Estimated by a model fitted to DFT

Hf0.5Zr0.5O2 in hafnia's polar orthorhombic form, with Hf and Zr in alternate (001) planes, Na_Zr-Sb_Zr pair / ML-estimated HSE06 / pair binding energy at total charge +1 0.33 eV
orthorhombic Si2N2O, Zr on Si's site next to a vacancy of Si / ML-estimated HSE06 / binding energy (positive if they attract) (Zr_Si(0) + v_Si(-2) → Zr_Si–v_Si(-2)) 1.54 eV
diamond cubic Si [Fd-3m], one Fe atom in an interstitial position immediately neighbouring interstitial Cr / surrogate HSE06 / reaction energy gain for Cr_i(+1) + Fe_i(0) → Cr_i–Fe_i(+1) 0.45 eV
zinc-blende GaAs, Sc on Ga's site next to interstitial Ni / ML-estimated HSE06 / binding energy in the neutral charge state 0.19 eV
baddeleyite-type HfO2, first-neighbour pair formed by a single B atom replacing Hf and the Cd_Hf substitutional defect / surrogate HSE06 / binding energy (positive if they attract) (B_Hf(0) + Cd_Hf(0) → B_Hf–Cd_Hf(0)) 1.32 eV
MgO [Fm-3m], S on the O sublattice in the first coordination shell of substitutional Sc on the Mg site / ML-estimated HSE06 / fixed-charge binding energy for S_O(0) + Sc_Mg(0) → S_O–Sc_Mg(0) 0.2 eV
hafnon, HfSiO4, substitutional Sr on the Hf sublattice beside Si on the Hf site / ML-predicted HSE06 / binding energy (positive if they attract) (Si_Hf(0) + Sr_Hf(-1) → Si_Hf–Sr_Hf(-1)) 1.02 eV
C [Fd-3m], Cu_C-K_i pair / ML-estimated HSE06 / binding energy associated with Cu_C(0) + K_i(+1) → Cu_C–K_i(+1) 1.66 eV
fluorite CaF2, substitutional Cl on the F site immediately neighbouring the Li_Ca substitutional defect / ML-HSE06 / fixed-charge binding energy for Cl_F(+2) + Li_Ca(+1) → Cl_F–Li_Ca(+3) 1.68 eV
α-Al2O3, As on O's site next to Fe on Al's site / surrogate HSE06 / pair binding energy (As_O(+3) + Fe_Al(+1) → As_O–Fe_Al(+4)) 0.98 eV
zinc-blende InP [F-43m], complex of the Ga-on-P substitution and one Mn atom in place of a host In atom at nearest-neighbour separation / ML-estimated HSE06 / E_B (neutral) 1.2 eV
wurtzite GaN, aluminum atom occupying a gallium site paired with an extra, interstitial oxygen atom / ML-predicted HSE06 / binding energy (attraction positive) for Al_Ga(0) + O_i(-2) → Al_Ga–O_i(-2) 0.28 eV
monoclinic ZrO2, Mo at a site normally held by Zr and the Ca-on-Zr substitution side by side / estimated HSE06 / association energy for Ca_Zr(-2) + Mo_Zr(+2) → Ca_Zr–Mo_Zr(0) 1.06 eV
bromellite (BeO), As on the Be site next to interstitial Li / ML-HSE06 / binding energy (positive if they attract) (As_Be(-1) + Li_i(-1) → As_Be–Li_i(-2)) 3.06 eV
alpha-quartz GeO2 [P3121], Co interstitial beside interstitial Co / ML-estimated HSE06 / binding energy (attraction positive) for Co_i(+1) + Co_i(+1) → Co_i–Co_i(+2) -0.48 eV
zinc-blende ZnSe, Lu on Zn's site next to interstitial O / ML-predicted HSE06 / complex binding energy with E_F at the valence band's top 0.28 eV
Ge-I, Sn_Ge substitutional defect paired with Si substituting for Ge at nearest-neighbour distance / ML-predicted HSE06 / binding energy evaluated at mid-gap 0.01 eV
β-Si3N4, C on N's site next to Sr on Si's site / ML-estimated HSE06 / reaction energy gain for C_N(0) + Sr_Si(0) → C_N–Sr_Si(0) 1.59 eV
monoclinic Ga2O3, Ca-on-Ga substitution adjacent to Sb substituting for Ga / ML-HSE06 / binding energy for all-neutral constituents 3 eV
4H-SiC [P63mc], B_Si-Bi_Si complex / ML-estimated HSE06 / association energy for B_Si(-1) + Bi_Si(+1) → B_Si–Bi_Si(0) 0.75 eV
zinc-blende GaP, extra, interstitial O atom beside a Zn_Ga substitution / ML-estimated HSE06 / binding energy in the neutral charge state 0.03 eV
InGaZnO4 [P2/m], Al-on-Zn substitution next to a single Ag atom replacing Ga, an ordered alloy / ML-HSE06 / neutral complex dissociation energy 2.64 eV
cuprite Cu2O, complex of germanium at a copper site and phosphorus on the oxygen site / ML-predicted HSE06 / binding energy (positive if they attract) (Ge_Cu(+1) + P_O(0) → Ge_Cu–P_O(+1)) 0.8 eV
bulk hexagonal BN, nearest-neighbour pair of Mg occupying one B site and the In-on-B substitution / ML-estimated HSE06 / Fermi-level-dependent binding energy at the valence band's top 1.01 eV